| Compound | Symmetry | System | Functional | Remark | Result |
|---|---|---|---|---|---|
| Ta5Sb4 | I4/m | - | ML-r2SCAN meta-GGA | - | resistivity at 300 K 47 μΩ cm |
| MnAl (101) (P4/mmm) on Ba2MgWO6 (110) (Fm-3m) | - | - | ML-r²SCAN+rVV10 | this method failed a lab check | work of separation 1.22 J/m² |
| LiCa4Al3N6(100) surface | Im-3m | from the bulk band edges | ML-HSE06 hybrid DFT | - | ionization potential 2.60 eV |
| LuIr2 (111) (Fd-3m)/SrMg2N2 (10-11) (P-3m1) | - | - | ML-r²SCAN+rVV10 with HSE06 band edges | this method failed a lab check | electron barrier 1.15 eV |
| Al4S | P-42_1c | Al and S on each other's sites, charge: 0 | ML-r2SCAN meta-GGA | - | energy to exchange two nearby atoms 1.21 eV |
| Fm-3m Ag(111) on P21/m Zn3Mo2O9(001) | - | - | ML-r²SCAN+rVV10 with HSE06 band edges | this method failed a lab check | electron barrier 1.48 eV |
| Ir | Fm-3m | dilute As solute | ML-r2SCAN meta-GGA | - | heat of solution from its element 1.61 eV |
| Er2SiTe(10-14) surface | R-3m | - | ML-RPBE | - | adsorption energy of S by RPBE -1.60 eV |
| Hg3S2Cl2 (100) (I2_13) on AlGaAs2 (112) (P-4m2) [zincblende (110)], lattice match 2 | - | - | ML-r²SCAN+rVV10 | this method failed a lab check | work of separation 0.95 J/m² |
| a-HfO1.71N0.19 on top of MoS2 monolayer | - | - | ML-r²SCAN with hybrid band edges | a learned potential made the glass; this method failed a lab check | electron barrier 2.22 eV |
| Na2InBSe3S | C2/m | - | ML-r2SCAN meta-GGA | - | static dielectric constant 12.5 |
| CaLaNaTe3 | P2_1/m | V_Na defect | ML-r²SCAN+rVV10 with HSE06 band edges | further charges may be stable | transition level above valence band (0/-1) 0.19 eV |